crystal	functional	remark	barrier height for holes going from the first layer to the second layer [eV]
interface of PbZrO3 with BiScO3, coherently strained to (001)-oriented SrTiO3	an ML model of a dielectric-dependent hybrid + SOC	this method failed a lab check	0.04
interface of β-Ga1.75In0.25O3 with β-AlGa0.5In0.5O3, coherently strained to (010)-oriented β-Al1.25Ga0.75O3	an ML model of a dielectric-dependent hybrid + SOC	this method failed a lab check	0.00
interface of SrTi0.25Hf0.75O3 with Ca0.5Ba0.5ZrO3, coherently strained to (001)-oriented KTa0.5Nb0.5O3	an ML model of a dielectric-dependent hybrid + SOC	this method failed a lab check	0.15
interface of Ba0.5Sr0.5Zr0.5Hf0.5O3 with Ba0.5Pb0.5Sn0.25Ti0.75O3, coherently strained to (001)-oriented Sr0.5Pb0.5Sn0.25Ti0.75O3	an ML model of a dielectric-dependent hybrid + SOC	this method failed a lab check	-1.09
interface of KSbO3 with Sr0.5Ca0.5Hf0.75Sn0.25O3, coherently strained to (001)-oriented KTa0.5Sb0.5O3	an ML model of a dielectric-dependent hybrid + SOC	this method failed a lab check	0.07
interface of NaSbO3 with NaTaO3, coherently strained to (001)-oriented BaTiO3	an ML model of a dielectric-dependent hybrid + SOC	this method failed a lab check	-0.36
BaTiO3/SrHf0.5Ge0.5O3 on LaScO3(001)	an ML model of a dielectric-dependent hybrid + SOC	this method failed a lab check	0.74
interface of Bi0.5Y0.5ScO3 with PbTi0.75Sn0.25O3, coherently strained to (001)-oriented Ba0.5Sr0.5TiO3	an ML model of a dielectric-dependent hybrid + SOC	this method failed a lab check	0.03